Machine-learning estimates for possibly hypothetical materials (not first-principles results)

Crystal, Method, Remark, Result
Nb2O5(001)/ZnSe(110) heterojunction, ML-r2SCAN+rVV10 with HSE06 band edges, -, VBM of Nb2O5 relative to ZnSe -2.94 eV
I41/a SrZnF4(001) on Pnma NiTiO3(010), ML-r2SCAN+rVV10 with HSE06 band edges, -, VBM of SrZnF4 relative to NiTiO3 -2.82 eV
BiO2(001)/GdNbO4(110) heterojunction, ML-r2SCAN+rVV10 with HSE06 band edges, 4f levels left out, VBM of BiO2 relative to GdNbO4 -0.20 eV
PbF2(111)/TbVO4(110) heterojunction, ML-r2SCAN+rVV10 with HSE06 band edges, 4f levels left out, VBM of PbF2 relative to TbVO4 0.32 eV
LiRhO2(0001)/AlAs(110) heterojunction, ML-r2SCAN+rVV10 with HSE06 band edges, -, VBM of LiRhO2 relative to AlAs 0.44 eV
"cubic CdS(110)/CuInSe2(110) heterojunction, lattice match 2", ML-r2SCAN+rVV10 with HSE06 band edges, -, VBM of CdS relative to CuInSe2 -1.12 eV
trigonal La2O3(0001)/Bi2Te2Se(0001) heterojunction, ML-r2SCAN+rVV10 with HSE06 band edges, -, VBM of La2O3 relative to Bi2Te2Se -1.07 eV
TeO2(101)/SrS(100) heterojunction, ML-r2SCAN+rVV10 with HSE06 band edges, -, VBM of TeO2 relative to SrS -1.31 eV
MgGeAs2(001)/Se(10-10) heterojunction, ML-r2SCAN+rVV10 with HSE06 band edges, -, VBM of MgGeAs2 relative to Se -0.12 eV
Ag3PS4(100)/InP(100) heterojunction, ML-r2SCAN+rVV10 with HSE06 band edges, -, VBM of Ag3PS4 relative to InP -0.63 eV
BaMoO4(001)/MgRh2O4(100) heterojunction, ML-r2SCAN+rVV10 with HSE06 band edges, -, VBM of BaMoO4 relative to MgRh2O4 -2.26 eV
BaSiN2(010)/GdInO3(10-10) heterojunction, ML-r2SCAN+rVV10 with HSE06 band edges, 4f levels left out, VBM of BaSiN2 relative to GdInO3 2.39 eV
"BaWO4(101)/InP(110) heterojunction, lattice match 2", ML-r2SCAN+rVV10 with HSE06 band edges, -, VBM of BaWO4 relative to InP -2.75 eV
LiC(101)/LaTaO4(100) heterojunction, ML-r2SCAN+rVV10 with HSE06 band edges, -, VBM of LiC relative to LaTaO4 0.55 eV
Sr3P2O8(01-15)/Sr2ZnN2(110) heterojunction, ML-r2SCAN+rVV10 with HSE06 band edges, -, VBM of Sr3P2O8 relative to Sr2ZnN2 -3.53 eV
P4/nmm LaOCl(001) on P42/mnm TiO2(110), ML-r2SCAN+rVV10 with HSE06 band edges, -, VBM of LaOCl relative to TiO2 -0.07 eV